Surrogate-model predictions for materials that may not exist (not first-principles results).

We ran ML-r2SCAN meta-GGA on RbOs(PO4)2 in P-3 and found that its predicted band gap with spin-orbit coupling is 1.1 eV.
We ran ML-r2SCAN meta-GGA on La3Y2Ga12Ni2 in P-421m and found that its plasmonic quality −ε1/ε2 at 633 nm is 0.1.
We ran ML-r2SCAN meta-GGA on LuCo21B3Se14 in C2 and found that its cohesive energy is 4.2 eV/atom.
We ran ML-r2SCAN+rVV10 on Sr3C14O3 in P-6 and found that its absorption of a small sphere in water (700 to 1350 nm) is 16 μm²/μm³.
When CdAs2O6 in P-31m is calculated with ML-r2SCAN meta-GGA, the Poisson ratio is 0.31.
When Y3Mg2Cu7 in R-3m is calculated with ML-r2SCAN meta-GGA, the transverse sound speed is 2.3 km/s.
When Cs2TlErBr6 in P2_1/c is calculated with ML-r2SCAN+rVV10, the electron density of states mass is 1.7 m_e.
We ran ML-r2SCAN meta-GGA on LaTi2Cu6 in P-6 and found that its resistivity times mean free path is 19 ×10⁻¹⁶ Ω m².
We ran ML-HSE06 hybrid DFT on Er on Ba's site in BaAg2O2 in I41/amd (remark: further charges may be stable; 4f levels left out) and found that its transition level below conduction band (0/-1) is 0.2 eV.
When ScAl3Pt4Br4O24 in P2_1/c is calculated with ML-r2SCAN shifted to the HSE06 gap, the birefringence at long wavelengths is 0.10.
When Zr6STi2 in C2/m is calculated with ML-r2SCAN meta-GGA, the elastic constant (C66) is 48 GPa.
We ran ML-r2SCAN+rVV10 and r2SCAN on Ga5Sb3Te3 in Pmm2 and found that its largest thickness coupling k2 is 0.5 %.